Properties predicted by machine learning for real and hypothetical materials (not calculations).

ML-r²SCAN+rVV10 gives TaIr$_3$(100) [Pm-3m] deposited on GaPO$_4$(0001) [P3$_1$21], coincidence cell 2 (remark: this method failed a lab check) a W$_{sep}$ of 3.01 J m-2.